crystal & symmetry & system & method & remark & result \\
\hline
Tl3SbS4 & P-1 & - & ML-r²SCAN+rVV10 & - & electron effective mass 0.60 mₑ \\
Ir₃KSi₃Th(001) & P4/nmm, no. 129 & - & ML-r²SCAN+rVV10 & - & WF 2.17 eV \\
CaFe₇Nb₁₄Te₂₈ & P1, no. 1 & - & ML-r²SCAN+rVV10 & - & estimated energy gap 0.00 eV \\
Ca₃In₂P₄ & C2/c, no. 15 & - & ML-HSE06 & - & ε∞ 8.3 \\
a-Si₀.₆₈Ta₀.₂₈Y₀.₀₄O₂.₁₂ & - & - & ML-HSE06 & a learned potential made the glass & estimated bandgap with tail states 5.23 eV \\
LuO₆SbTi & C2, no. 5 & - & ML-DD-RSH-CAM with spin-orbit coupling & - & estimated energy gap 5.96 eV \\
a-Zn₀.₁₇Ge₀.₃₆N₀.₂₅H₀.₂₂ (density 2.375 g/cm³) & - & - & ML-r²SCAN+rVV10 & a learned potential made the glass & E_form -0.08 eV atom⁻¹ \\
SnScF7 & P21 & - & ML-HSE06 & - & estimated energy gap 7.38 eV \\
NbO₃₀Sr₂V₁₅ & P-1, no. 2 & - & ML-r²SCAN+U+rVV10 & - & estimated energy gap 0.32 eV \\
1L palladium diselenide/titanium carbide (100) & - & - & ML-r²SCAN+rVV10 with HSE06 band edges & this method failed a lab check & n-type Schottky barrier 0.93 eV \\
a-Sb₀.₁₃Te₀.₆Se₀.₂₇ & - & - & ML-r²SCAN+rVV10 & a learned potential made the glass & E_form 0.04 eV atom⁻¹ \\
SrAg2SnSe2S2 & C2 & - & ML-r²SCAN+rVV10 & without LO-TO splitting & maximum zone-center phonon frequency (no LO-TO splitting) 344 1/cm \\
NbCrN on SiGe(110) & - & - & ML-r²SCAN with HSE06 band edges & this method failed a lab check & n-type Schottky barrier 0.65 eV \\
Bi₃GaO₁₁Sb₂(010) & Pc, no. 7 & - & ML-r2SCAN & - & ionization potential 6.62 eV \\
HfAlBi8Pd17 & R32 & - & ML-r2SCAN & - & estimated energy gap 0.00 eV \\
amorphous Ge35S37Te28 & - & - & ML-r²SCAN+rVV10 & a learned potential made the glass & E_form -0.12 eV atom⁻¹ \\
1L bismuth telluride/cadmium(0001) & - & - & ML-r²SCAN+rVV10 with HSE06 band edges & this method failed a lab check & n-type Schottky barrier -0.80 eV \\
Al₃RuY₃ & C2/m, no. 12 & - & ML-r2SCAN & - & plasma frequency ωp 2.36 eV \\
Sr2LaBiSe5 & P4/mmm & - & ML-r2SCAN & - & estimated energy gap 0.38 eV \\
β-Ga₁.₂₅Al₀.₇₅O₃/β-Al₀.₇₅In₀.₅Ga₀.₇₅O₃, coherently strained to (010)-oriented β-Al₀.₂₅Ga₁.₇₅O₃ & - & - & an ML model of a dielectric-dependent hybrid with spin–orbit coupling & this method failed a lab check & VBM of β-Al₀.₇₅Ga₁.₂₅O₃ relative to β-Al₀.₇₅In₀.₅Ga₀.₇₅O₃ -0.05 eV \\
BSb & P63mc & B and Sb on each other's sites, charge: 0 & ML-r2SCAN & - & formation energy of a close antisite pair 3.10 eV \\
CaSr₂Zn₃ & Cmmm, no. 65 & - & ML-r2SCAN & - & E_form -0.17 eV atom⁻¹ \\
barium metatantalate (BaTa₂O₆) & P321, no. 150 & - & ML-r²SCAN+U & - & estimated energy gap 4.19 eV \\
Li23Zr12N23 & P1 & - & ML-r2SCAN & - & K0 138 GPa \\
Y2TiO7 & C2/m & neutral Ti vacancy, Ti-rich & ML-r²SCAN+rVV10 & - & formation energy E_f 13.16 eV \\
AlBBe₃Ga₄Ge₃N₁₂ & Pc, no. 7 & - & an ML model of a calculation of effective masses (r²SCAN on HSE06's structure, without spin-orbit coupling) & - & average hole effective mass 1.41 mₑ \\
IrOsRe₂(100) & Pmm2, no. 25 & - & ML-r2SCAN & - & WF 5.13 eV \\
monolayer GaS on Zn(10-10) & - & - & ML-r²SCAN+rVV10 with HSE06 band edges & this method failed a lab check & n-type Schottky barrier 0.74 eV \\
BeCaMnP₂ & P2₁/m, no. 11 & Hᵢ & an ML model of the study of a defect (r²SCAN+rVV10, against HSE06's band edges) & further charges may be stable & defect formation energy at mid-gap under the most favorable growth conditions 1.43 eV \\
U3Ti3GaO12 & P-1 & - & ML-r²SCAN+U & - & estimated energy gap 0.53 eV \\
silver(111)/silica(0001) (quartz structure) & - & - & ML-r²SCAN+rVV10 & this method failed a lab check & W_sep 0.31 J/m² \\
O₅Pb₃Si(001) & P2₁, no. 4 & - & ML-r2SCAN & - & ionization potential 5.21 eV \\